Predictions of a model fitted to DFT for materials that may not exist (not simulated directly)

[ML-r2SCAN] La8Ir3NbAu4 (R-3m): light transmittance τ_v of a 10 nm layer = 34 %
[ML-r2SCAN+rVV10] Ba5Sr2La3Au5 (Cmcm): light transmittance τ_v of a 10 nm layer = 43 %
[ML-r2SCAN] AgAu6Zn4 (I-42m): light transmittance τ_v of a 10 nm layer = 27 %
[ML-r2SCAN] Sr2MnPd3Sn4 (P-4m2): light transmittance τ_v of a 10 nm layer = 42 %
[ML-r2SCAN] ordered In0.5Al0.5Rh3 (P-6m2): light transmittance τ_v of a 10 nm layer = 15 %
[ML-r2SCAN+rVV10] Sn6PBr3Se2 (C2/m): light transmittance τ_v of a 10 nm layer = 16 %
[ML-r2SCAN+rVV10] SrAg2SnSb2 (P-3m1): light transmittance τ_v of a 10 nm layer = 14 %
[ML-r2SCAN] Zr8NbVN10 (Cmm2): light transmittance τ_v of a 10 nm layer = 41 %
[ML-r2SCAN] CaLa2Cu3 (P4/mmm): light transmittance τ_v of a 10 nm layer = 35 %
[ML-r2SCAN] Ca2PtZn5 (Cmcm): light transmittance τ_v of a 10 nm layer = 28 %
[ML-r2SCAN] Tm3Pd4Ge4 (Immm): light transmittance τ_v of a 10 nm layer = 28 %
[ML-r2SCAN] Zr2Ni3CuAl2 (P3m1): light transmittance τ_v of a 10 nm layer = 24 %
[ML-r2SCAN+rVV10] CuAuIn2Te4 (P1): light transmittance τ_v of a 10 nm layer = 41 %
[ML-r2SCAN] Sr2Cu3Si (Fmmm): light transmittance τ_v of a 10 nm layer = 41 %
[ML-r2SCAN] Pd12In3Ge (P4/mmm): light transmittance τ_v of a 10 nm layer = 18 %
[ML-r2SCAN] Mg2PtGa2 (C2/m): light transmittance τ_v of a 10 nm layer = 29 %
[ML-r2SCAN] CaSc4Fe6Co2Si3 (P2/m): light transmittance τ_v of a 10 nm layer = 25 %
[ML-r2SCAN] Zr6Rh5Au (Immm): light transmittance τ_v of a 10 nm layer = 45 %
[ML-r2SCAN] Cu2NGa (P4/mmm): light transmittance τ_v of a 10 nm layer = 44 %
[ML-r2SCAN+rVV10] La4S3 (I41/a): light transmittance τ_v of a 10 nm layer = 59 %
[ML-r2SCAN] Ti3VIn10Bi4C6 (P4/mmm): light transmittance τ_v of a 10 nm layer = 17 %
[ML-r2SCAN] CaCu6Al6 (Immm): light transmittance τ_v of a 10 nm layer = 21 %
[ML-r2SCAN] Ir3NiSi4 (R3): light transmittance τ_v of a 10 nm layer = 31 %
[ML-r2SCAN] ZrPt6Bi (P4/mmm): light transmittance τ_v of a 10 nm layer = 13 %